Machine-learning estimates, not calculations

Crystal & System & Functional & Migration barrier [eV] \\
\hline
hcp Ti & vacancy-mediated arsenic diffusion on the titanium sublattice & ML-predicted DFT (r2SCAN) & 0.96 \\